Estimates from a network trained on simulations for real and hypothetical materials:

ML-r2SCAN with HSE06 band edges predicts that the CdSe (10-10)/LuSi interface (remark: this method failed a lab check) has an n-SBH of -0.32 eV.
ML-r2SCAN with HSE06 band edges predicts that LaZn5 on InP(110) (remark: this method failed a lab check) has an n-SBH of 0.16 eV.
ML-r2SCAN with HSE06 band edges predicts that the β-Ga₂O₃ (-201)/MoB interface (remark: this method failed a lab check) has an n-SBH of 0.07 eV.
ML-r2SCAN with HSE06 band edges gives the CdS (0001)/NbZn₃ interface (remark: this method failed a lab check) an n-SBH of 0.07 eV.
ML-r2SCAN with HSE06 band edges predicts that the c-BN (001)/Nb₃In interface (remark: this method failed a lab check) has an n-SBH of 3.42 eV.
ML-r2SCAN with HSE06 band edges predicts that the Si (001)/TiPt₃ interface, with B segregation (remark: this method failed a lab check) has an n-SBH of 0.69 eV.
ML-r2SCAN with HSE06 band edges predicts that Pt2Sn3 on AlGaN2(10-10) (remark: this method failed a lab check) has an n-SBH of 2.13 eV.
ML-r2SCAN with HSE06 band edges predicts that the Ge (111)/LaRh₃ interface (remark: this method failed a lab check) has an n-SBH of 0.60 eV.
ML-r2SCAN with HSE06 band edges predicts that the ZnO (10-10)/ZrNi₂Ga interface (remark: this method failed a lab check) has an n-SBH of -0.29 eV.
ML-r2SCAN with HSE06 band edges predicts that the β-Ga₂O₃ (-201)/YAu interface (remark: this method failed a lab check) has an n-SBH of -0.28 eV.
ML-r2SCAN with HSE06 band edges predicts that AuGa on 6H-SiC(000-1) (remark: this method failed a lab check) has an n-SBH of 2.07 eV.
ML-r2SCAN with HSE06 band edges predicts that Hf5Sn3 on Ge(111) (remark: this method failed a lab check) has an n-SBH of 0.57 eV.
ML-r2SCAN with HSE06 band edges gives the AlN (000-1)/ErAu interface (remark: this method failed a lab check; 4f levels left out) an n-SBH of 2.00 eV.
ML-r2SCAN with HSE06 band edges gives the GaN (000-1)/Cr₃Si interface (remark: this method failed a lab check) an n-SBH of 0.61 eV.
ML-r2SCAN with HSE06 band edges predicts that the diamond (111)/V₂Ga₅ interface (remark: this method failed a lab check) has an n-SBH of 4.12 eV.
ML-r2SCAN with HSE06 band edges gives the InP (110)/Ni₃Ge interface (remark: this method failed a lab check) an n-SBH of 0.31 eV.
ML-r2SCAN with HSE06 band edges gives the 3C-SiC (001)/TiPt₃ interface (remark: this method failed a lab check) an n-SBH of 0.70 eV.
ML-r2SCAN with HSE06 band edges gives Ti3Pd5 on GaN(000-1) (remark: this method failed a lab check) an n-SBH of 0.92 eV.
ML-r2SCAN with HSE06 band edges predicts that the AlGaAs₂ (001)/Ta₃Au interface (remark: this method failed a lab check) has an n-SBH of 0.88 eV.
ML-r2SCAN with HSE06 band edges predicts that the SiGe (110)/Ta₅Si₃ interface (remark: this method failed a lab check) has an n-SBH of 0.64 eV.
ML-r2SCAN with HSE06 band edges predicts that the InGaP₂ (110)/Ta₂Si interface (remark: this method failed a lab check) has an n-SBH of 0.74 eV.
ML-r2SCAN with HSE06 band edges gives the ZnO (10-10)/Nb₄N₅ interface (remark: this method failed a lab check) an n-SBH of -0.07 eV.
ML-r2SCAN with HSE06 band edges gives Er2Pt on InAlAs2(110) (remark: this method failed a lab check; 4f levels left out) an n-SBH of 0.30 eV.
ML-r2SCAN with HSE06 band edges predicts that Ti3AlC2 on CdS(0001) (remark: this method failed a lab check) has an n-SBH of -0.15 eV.
ML-r2SCAN with HSE06 band edges gives the Ge (111)/MgB₂ interface (remark: this method failed a lab check) an n-SBH of 0.53 eV.
ML-r2SCAN with HSE06 band edges gives the O-terminated diamond (110)/VSn₂ interface (remark: this method failed a lab check) an n-SBH of 3.59 eV.
ML-r2SCAN with HSE06 band edges predicts that the Ga₂AsP (001)/RhSi interface (remark: this method failed a lab check) has an n-SBH of 1.17 eV.
ML-r2SCAN with HSE06 band edges predicts that Ta3Sn on GaP(001) (remark: this method failed a lab check) has an n-SBH of 1.14 eV.
ML-r2SCAN with HSE06 band edges predicts that Co on GaN(0001) (remark: this method failed a lab check) has an n-SBH of 1.45 eV.
ML-r2SCAN with HSE06 band edges predicts that the c-BN (001)/RhSi interface (remark: this method failed a lab check) has an n-SBH of 3.16 eV.
ML-r2SCAN with HSE06 band edges predicts that the SiGe (001)/Mg₂La interface (remark: this method failed a lab check) has an n-SBH of 0.35 eV.
ML-r2SCAN with HSE06 band edges predicts that the O-terminated diamond (110)/CaAg interface (remark: this method failed a lab check) has an n-SBH of 3.29 eV.